A fitted model's guesses

When SiO₂/HfO₂ (amorphous, oxide dipole layer with B/W = 50/50) is calculated with ML-r2SCAN meta-GGA (remark: a learned potential made the glass; this method failed a lab check; the HfO2 is largely crystalline), the threshold voltage shift is -0.211 V.
We ran ML-r2SCAN meta-GGA on SiO₂/HfO₂ (amorphous, oxide dipole layer with Li/Ti = 75/25) (remark: a learned potential made the glass; this method failed a lab check; the HfO2 is largely crystalline) and found that its threshold voltage shift is -0.780 V.
When SiO₂/HfO₂ (amorphous, oxide dipole layer with In/Tc = 75/25) is calculated with ML-r2SCAN meta-GGA (remark: a learned potential made the glass; this method failed a lab check; the HfO2 is largely crystalline), the threshold voltage shift is -0.157 V.
When a-SiO₂/AlO_x/a-HfO₂ is calculated with ML-r2SCAN meta-GGA (remark: a learned potential made the glass; this method failed a lab check; the HfO2 is largely crystalline), the threshold voltage shift is 0.200 V.
We ran ML-r2SCAN meta-GGA on amorphous SiO2/HfO2 with an oxide layer of 50% Ga and 50% Lu, at 10.9×10¹⁴ cations/cm² (remark: a learned potential made the glass; this method failed a lab check; the HfO2 is largely crystalline) and found that its threshold voltage shift is -0.078 V.
We ran ML-r2SCAN meta-GGA on an amorphous SiO₂/HfO₂ stack with a layer of tin oxide at a cation areal density of 10.9×10¹⁴ cm⁻² (remark: a learned potential made the glass; this method failed a lab check; the HfO2 is largely crystalline) and found that its threshold voltage shift is -0.016 V.
When SiO₂/HfO₂ (amorphous, oxide dipole layer with Gd/Mg = 50/50) is calculated with ML-r2SCAN meta-GGA (remark: a learned potential made the glass; this method failed a lab check; the HfO2 is largely crystalline), the threshold voltage shift is -0.408 V.
When SiO₂/HfO₂ (amorphous, oxide dipole layer with Bi/Sr = 75/25) is calculated with ML-r2SCAN meta-GGA (remark: a learned potential made the glass; this method failed a lab check; the HfO2 is largely crystalline), the threshold voltage shift is -0.902 V.
When SiO₂/HfO₂ (amorphous, oxide dipole layer with Sn/Ca = 75/25) is calculated with ML-r2SCAN meta-GGA (remark: a learned potential made the glass; this method failed a lab check; the HfO2 is largely crystalline), the threshold voltage shift is -0.253 V.
When SiO₂/HfO₂ (amorphous, oxide dipole layer with Zr/Ti = 75/25) is calculated with ML-r2SCAN meta-GGA (remark: a learned potential made the glass; this method failed a lab check; the HfO2 is largely crystalline), the threshold voltage shift is -0.063 V.
We ran ML-r2SCAN meta-GGA on SiO₂/HfO₂ (amorphous, oxide dipole layer with Li/Gd = 75/25) (remark: a learned potential made the glass; this method failed a lab check; the HfO2 is largely crystalline) and found that its threshold voltage shift is -0.772 V.
When SiO₂/HfO₂ (amorphous, oxide dipole layer with Te/Ac = 50/50) is calculated with ML-r2SCAN meta-GGA (remark: a learned potential made the glass; this method failed a lab check; the HfO2 is largely crystalline), the threshold voltage shift is -0.671 V.
We ran ML-r2SCAN meta-GGA on SiO₂/HfO₂ (amorphous, oxide dipole layer with Ga/Na = 75/25) (remark: a learned potential made the glass; this method failed a lab check; the HfO2 is largely crystalline) and found that its threshold voltage shift is -0.476 V.
We ran ML-r2SCAN meta-GGA on amorphous SiO2/HfO2 with an oxide layer of 75% Eu and 25% Ag (remark: a learned potential made the glass; this method failed a lab check; the HfO2 is largely crystalline) and found that its threshold voltage shift is -0.689 V.
We ran ML-r2SCAN meta-GGA on SiO₂/HfO₂ (amorphous, oxide dipole layer with B/Sn = 75/25) (remark: a learned potential made the glass; this method failed a lab check; the HfO2 is largely crystalline) and found that its threshold voltage shift is -0.125 V.
We ran ML-r2SCAN meta-GGA on SiO₂/HfO₂ (amorphous, oxide dipole layer with Na/Hg = 75/25) (remark: a learned potential made the glass; this method failed a lab check; the HfO2 is largely crystalline) and found that its threshold voltage shift is -1.532 V.